# Machine-learning estimates for known or invented materials (not simulated directly)

With ML-r2SCAN, we obtain for amorphous ZrO2 with a crystalline VWC2 overlayer, with 2 O/nm² at the interface (remark: a learned potential made the glass) an unrelaxed Wad of 2.8 J/m².